| Compound | Symmetry | Method | Remark | Highest phonon wavenumber at q = 0 (without LO–TO splitting) [1/cm] |
|---|---|---|---|---|
| triclinic TiHf2Lu2SiO11 | P-1 | ML-DFT-r2SCAN | without LO-TO splitting | 913 |
| NaCl | Pm-3m | ML-r2SCANh | without LO-TO splitting | 132 |
| orthorhombic Au6Cd2Zn9Li5Sr3 | Pmm2 | ML-DFT-r2SCAN | without LO-TO splitting | 294 |
| monoclinic GdY3O6 (gadolinium yttrium oxide) | C2/m | ML-DFT-r2SCAN | without LO-TO splitting | 594 |
| olivine-type Mg2GeSe4 | - | ML-DFT-HSE06 | without LO-TO splitting | 335 |
| rhombohedral CuMnSe2 (copper manganese selenide) | R3m | ML-DFT-r2SCAN | without LO-TO splitting | 251 |
| monoclinic ordered BeSiAs0.5P1.5 | C2 | ML-r2SCANh | without LO-TO splitting | 600 |
| monoclinic Cu9Br3O12F5 | P21/m | ML-DFT-r2SCAN | without LO-TO splitting | 788 |
| monoclinic Co2Pa3La5Se2O15 | C2/c | ML-DFT-r2SCAN | without LO-TO splitting | 679 |
| Rb2PtCl4 | P4/mmm | ML-r2SCAN+rVV10 | without LO-TO splitting | 328 |
| NiTi3O8 | Cmmm | ML-DFT-HSE06 | without LO-TO splitting | 831 |
| Zn4OF6 | P42/nmc | ML-DFT-r2SCAN | without LO-TO splitting | 579 |
| orthorhombic SnBaSi2O6 | Cmcm | ML-DFT-r2SCAN | without LO-TO splitting | 1111 |
| cubic K2CoSbMoS5 | P213 | ML-DFT-r2SCAN | without LO-TO splitting | 438 |
| Ti2MnPtSb2 | P21/m | ML-DFT-r2SCAN | without LO-TO splitting | 258 |
| orthorhombic Mg2TaN3 (magnesium tantalum nitride) | Cmc21 | ML-DFT-r2SCAN | without LO-TO splitting | 848 |